# Estimates from a network trained on simulations for materials that may not exist (not calculations)

ML-r2SCAN+rVV10 gives a fcc Ag (111)/cubic SrTiO3 (100) junction, lattice match 2 a shortest distance across of 2.4 Å. ML-r2SCAN+rVV10 gives an orthorhombic YGe3 (010)/TiSi2 (111) (Fddd) junction a shortest distance across of 2.5 Å. ML-r2SCAN+rVV10 predicts that a tetragonal CuAl2 (101)/orthorhombic MgB7 (010) junction has a shortest distance across of 2.1 Å. ML-r2SCAN+rVV10 gives a fcc Ag (111)/hexagonal LaZn5 (11-21) junction a shortest distance across of 2.6 Å. ML-r2SCAN+rVV10 gives a cubic Cs2SnCl6 (100)/tetragonal Ca4As2O (001) junction a shortest distance across of 2.9 Å. ML-r2SCAN+rVV10 gives Pm-3m NiAl(110) on Ia-3 Lu2O3(100) a shortest distance across of 1.8 Å. ML-r2SCAN+rVV10 gives Pnma LaInO3(100) on Fm-3m HfO2(110), fit 2 a shortest distance across of 2.0 Å. ML-r2SCAN+rVV10 gives a pyrite-type PdAs2 (100)/kesterite Cu2ZnSnS4 (001) junction, lattice match 3 a shortest distance across of 2.3 Å. ML-r2SCAN+rVV10 predicts that P21/m MoTe2(001) on Fddd RuAl2(001) has a shortest distance across of 2.7 Å. ML-r2SCAN+rVV10 gives a hexagonal CuS (0001)/tetragonal InGaAs2 (112) [zincblende (110)] junction a shortest distance across of 2.4 Å. ML-r2SCAN+rVV10 gives a cubic BaF2 (111)/trigonal CaMg2Sb2 (0001) junction a shortest distance across of 2.0 Å. ML-r2SCAN+rVV10 predicts that P63/mcm Hf5Ge3(10-10) on Cmcm BaPdS2(110) has a shortest distance across of 2.4 Å. ML-r2SCAN+rVV10 predicts that P4mm PbTiO3(100) on C2/m As2Te3(001) has a shortest distance across of 2.6 Å. ML-r2SCAN+rVV10 gives P63/mmc Mg(0001) on P63/m AcBr3(10-11) a shortest distance across of 2.8 Å. ML-r2SCAN+rVV10 gives a hexagonal LaZn5 (0001)/orthorhombic RuB2 (001) junction a shortest distance across of 2.3 Å. ML-r2SCAN+rVV10 gives a hexagonal Sc2O2S (0001)/zircon-type HfSiO4 (100) junction a shortest distance across of 2.0 Å.